Sr₂ZrGeO₆ (Pnma, #62) by ML-r2SCAN -> electron density of states mass 1.05 m_e
NiIn₂SiO₆ (P1, #1) by ML-r2SCAN+U -> density 6.33 g/cm³
VSbO (P213), (100) surface, from the bulk band edges by ML-r2SCAN -> electron affinity 3.89 eV
Tl2NpO6 (Pbcn) by ML-r2SCAN -> distance to the next conduction band of its spin 0.05 eV
InGa6Sb29 (P3m1) by ML-r2SCAN+rVV10 -> interband ε2 (1 eV) 35.4
Ge15H20C3Br3O5 (P-1) by ML-r2SCAN+rVV10 -> distance to the next conduction band 0.13 eV
SrMn2SnO6 (R3) by ML-HSE06 -> refractive index 2.47
yttrium(III) telluride (P1, #1) by ML-r2SCAN shifted to the HSE06 gap + spin-orbit coupling -> birefringence at 589 nm 0.175